Estimates from a network trained on simulations.

| formula | symmetry | theory | remark | result |
|---|---|---|---|---|
| LiUF8 | P4/nmm | ML-r²SCAN | - | conduction-band effective mass 26.5 mₑ |
| glassy SiO2-Sc2O3-Nb2O5 (molar ratio 84.4:10.4:5.2) | - | ML-r2SCAN+rVV10 | a learned potential made the glass | mass density 2.66 g/cc |